tetragonal Zr3Co2Rh [P4/mmm, no. 123] by ML-r²SCAN → electrical resistivity at 300 K 26.6 μΩ-cm
cubic RhGaGe [F-43m, no. 216] by ML-PBEsol → electrical resistivity at 300 K 20.4 μΩ-cm
PdInSb [P4/nmm] by ML-r²SCAN → electrical resistivity at 300 K 20.9 μΩ-cm
Lu6CoN4 [I4/mmm] by ML-r²SCAN → electrical resistivity at 300 K 23.4 μΩ-cm
Li2Ag6IrPd7 [Pnc2] by ML-r²SCAN → electrical resistivity at 300 K 10.0 μΩ-cm
cubic Mg2Cu3Be [P4332, no. 212] by ML-r²SCAN → electrical resistivity at 300 K 8.7 μΩ-cm
Pb5C4O [R-3m] by ML-r²SCAN → electrical resistivity at 300 K 33.8 μΩ-cm
orthorhombic Y8Sc4Se21 [Imm2, no. 44] by ML-r²SCAN → electrical resistivity at 300 K 52 μΩ-cm
orthorhombic Ca2Ag4Al5 [Fmmm, no. 69] by ML-r²SCAN → electrical resistivity at 300 K 21.2 μΩ-cm
trigonal O2AgB3 [P-3m1, no. 164] by ML-r²SCAN → electrical resistivity at 300 K 22.1 μΩ-cm
monoclinic LiScZn2Bi2Pd14 [Pc, no. 7] by ML-PBEsol+SOC → electrical resistivity at 300 K 26.5 μΩ-cm
BaInO [Pmma] by ML-PBEsol → electrical resistivity at 300 K 36.7 μΩ-cm